Surrogate-model predictions

crystal & space group & case & method & remark & result \\
\hline
wurtzite ZnO & P63mc & Mo on Zn's site next to Sn on Zn's site & ML-estimated HSE & shallow levels aren't counted & transition level above valence band (+4/+3) 1.05 eV \\
4H-SiC & P6$_{3}$mc, no. 186 & F–B defect pair (F$_{\mathrm{i}}$–B$_{\mathrm{C}}$) & ML-predicted HSE & shallow levels aren't counted & transition level above valence band (0/-2) 2.07 eV \\
zinc blende Si$_{0.5}$Ge$_{0.5}$ & - & O–Ga defect pair (O$_{\mathrm{Ge}}$–Ga$_{\mathrm{Si}}$), ordered alloy structure & surrogate HSE & shallow levels aren't counted & transition level above valence band (0/-1) 0.8 eV \\
CaF2 & Fm-3m & Al on Ca's site next to interstitial Cu & ML-HSE & shallow levels aren't counted & transition level above valence band (+3/+2) 2.85 eV \\
wurtzite BeO & P63mc & N on O's site next to interstitial Li & ML-predicted HSE & shallow levels aren't counted & transition level above valence band (+1/0) 1.7 eV \\
α-quartz SiO$_{2}$ & P3$_{2}$21, no. 154 & O–N defect pair (O$_{\mathrm{Si}}$–N$_{\mathrm{O}}$) & ML-estimated HSE & shallow levels aren't counted & transition level above valence band (+1/0) 2.54 eV \\
rutile (TiO$_{2}$) & - & N–Cu defect pair (N$_{\mathrm{i}}$–Cu$_{\mathrm{i}}$) & ML-HSE & shallow levels aren't counted & transition level above valence band (+1/0) 1.96 eV \\
sapphire (Al$_{2}$O$_{3}$) & - & Re–Be defect pair (Re$_{\mathrm{Al}}$–Be$_{\mathrm{Al}}$) & ML-estimated HSE & shallow levels aren't counted & transition level above valence band (+3/+2) 0.89 eV \\
baddeleyite-type HfO$_{2}$ & - & Co–vacancy defect pair (Co$_{\mathrm{i}}$–v$_{\mathrm{Hf}}$) & estimated HSE & shallow levels aren't counted & transition level above valence band (+1/0) 1.67 eV \\
wurtzite AlN & P63mc & vacancy of Al next to a vacancy of Al & ML-estimated HSE & shallow levels aren't counted & transition level above valence band (+1/0) 1 eV \\
zinc blende GaAs & F$\bar{4}$3m, no. 216 & La–K defect pair (La$_{\mathrm{Ga}}$–K$_{\mathrm{Ga}}$) & estimated HSE & shallow levels aren't counted & transition level above valence band (+1/0) 0.02 eV \\
monoclinic ZrO$_{2}$ & P2$_{1}$/c, no. 14 & Hf–C defect pair (Hf$_{\mathrm{Zr}}$–C$_{\mathrm{Zr}}$) & ML-HSE & shallow levels aren't counted & transition level above valence band (-2/-4) 4.77 eV \\